Estimates, from a fitted model

For each compound: ML-estimated coefficient of thermal expansion [10⁻⁶/K]; ML-estimated highest phonon frequency [cm⁻¹]; ML-estimated formation enthalpy [eV atom⁻¹]
Zr3Zn2Ga10O23: 6.9 792 -2.57
Fe1.41Co0.59: 9.9 305 -0.07
V0.25Sn0.75O2: 5.7 817 -2.08
Lu0.6Er0.4: 10.5 135 -0.11
Sr5V2Cl2O9 (Pnma): 13.8 864 -3.03
CaHg(IrO3)2: 8.6 664 -1.35
PtP: 8.5 447 -0.57
Ca2CrSbO6: 9.4 771 -2.64
B6Sb: 5.1 1037 -0.11
TaCO4: 7.1 1458 -2.30
La4Sc2O9: 10.0 640 -3.85
BaGa2SiSe6: 11.2 447 -1.09
La2MgPtO6: 9.8 679 -2.81
Mg3S4: 13.0 421 -1.40
MgAg0.855Cu0.095Sb: 20.2 220 -0.28
Hf3PtO8: 5.4 784 -3.00